The (21-31) facet of Sc2V2C3 (P-62m) was studied in ML-r2SCAN+rVV10, where its work function φ equals 3.58 eV.
Within ML-r2SCAN+rVV10, the monolayer HfS2/RhTe2 interface is found to have an unrelaxed W_sep of 0.26 J/m².
The H_i defect in GaAl3Sb4 (Pmn2_1) was studied in an ML model of the study of a defect (r2SCAN+rVV10, against HSE06's band edges) (remark: further charges may be stable), where its ΔEf of the defect at midgap under optimal growth conditions for its formation equals 1.59 eV.
ZrNi2Ga in contact with Si(001), with interfacial La was studied in ML-r2SCAN with HSE06 band edges (remark: this method failed a lab check), where its n-SBH equals 0.27 eV.
HgCe2Te5 (P2/c) was studied in ML-r²SCAN, where its predicted band gap equals 0.00 eV.
La vacancy in LaPdBi (F-43m) (in the growth that favours it most) was studied in ML-r2SCAN with HSE06 band edges (remark: further charges may be stable), where its formation energy (EF = Eg/2) equals 1.10 eV.
Within ML-r2SCAN+rVV10, the Va_Te^× defect in MgPTe3 (P2_1/c) (Te-rich growth conditions) is found to have a ΔEf of 0.72 eV.
The (013) facet of Nb5AlC2 (Immm) was studied in ML-r²SCAN, where its work function φ equals 3.83 eV.